ML estimates (not simulated directly)

With ML-r²SCAN, we obtain for Y0.74Ni0.17Si0.09 metallic glass (remark: a learned potential made the glass) a formation energy of -0.17 eV/atom.
Calculations on a neutral Al vacancy in Nb7Al2Co6Te3N12 (P4/mmm, no. 123) (Al-rich) with ML-r²SCAN yield a formation energy of 3.61 eV.
With ML-HSE06 + spin-orbit coupling, we obtain for Al0.75Ga0.25As/In0.1875Al0.3125Ga0.5P on GaAs(001) (remark: this method failed a lab check) an electron barrier from the first layer into the second of -0.16 eV.
With ML-r²SCAN+rVV10, we obtain for Ba8SrAu6 (R-3, no. 148) an estimated band gap of 0.00 eV.
With ML-r²SCAN, we obtain for Sr8MgPd2 (P-6m2, no. 187) an estimated band gap of 0.00 eV.
Calculations on F on O's site in BaAs2O6 (C2/c) with ML-HSE06 (remark: further charges may be stable) yield a transition level above valence band (0/-1) of 3.19 eV.
Calculations on Ni on Zn's site in Zn2Sn2Sb3As (C2) with an ML model of the study of a defect (r²SCAN+rVV10, against HSE06's band edges) (remark: further charges may be stable) yield a defect's formation energy in mid-gap, under the growth that favours it of 1.25 eV.
With ML-r²SCAN, we obtain for La2Nb6FeN13 (Immm, no. 71) (at 300 K) an isotopically pure lattice thermal conductivity of 3.7 W/(m K).
With ML-r²SCAN, we obtain for a Ba2Cr5S10(010) slab (P-1, no. 2) a work function of 4.56 eV.
With ML-r²SCAN, we obtain for a Na2CuF4(100) slab (Ama2, no. 40) a surface energy of 0.39 J/m².
With ML-r²SCAN, we obtain for Sb and Rh on each other's sites in RhPtSb (Pnma) (charge: 0) an energy to exchange two nearby atoms of 2.66 eV.
Calculations on a NaZn2InTe4(102) slab (I-42m, no. 121) with ML-r²SCAN yield an ionization energy of 5.39 eV.
Calculations on Ba5Ru2Ag (I4/mcm, no. 140) with ML-r²SCAN yield a shear modulus of 8.4 GPa.
With ML-r²SCAN+U, we obtain for CuNiMoIr5AuO6 (Imma) a plasma frequency of 3.16 eV.
Calculations on bilayer GePHO3 with ML-r²SCAN+rVV10 (remark: this method failed a lab check) yield a work of separation of 0.261 J/m².
Calculations on a K3TeF7(114) slab (Cm, no. 8) with ML-r²SCAN yield an ionization energy of 6.15 eV.
With ML-r²SCAN with HSE06 band edges, we obtain for ScP deposited on GaN(000-1) (remark: this method failed a lab check) an electron barrier of 0.28 eV.
With ML-r²SCAN, we obtain for a dilute Ag dopant in fcc copper a heat of solution from its element of 0.61 eV.
Calculations on a dilute Ir solute in Mo (Fm-3m) with ML-r²SCAN yield a heat of solution from its element of 0.09 eV.
With ML-HSEsol, we obtain for ZnSnSbAs (Cc, no. 9) an estimated band gap of 0.53 eV.
Calculations on TaBiO4 (Cmc21, no. 36) with ML-r²SCAN yield an electron effective mass of 0.86 electron masses.
Calculations on Ta4Nb5Ga2 (P63/mmc, no. 194) with ML-r²SCAN yield a bulk modulus of 183 GPa.
With ML-r²SCAN+rVV10, we obtain for 1L-PdSe2 supported on AuAl2(111) a unrelaxed work of separation of 2.08 J/m².
Calculations on the crystalline HfTlN2/SiO2 interface with ML-r²SCAN (remark: a learned potential made the glass; this method failed a lab check) yield an effective work function of 3.96 eV.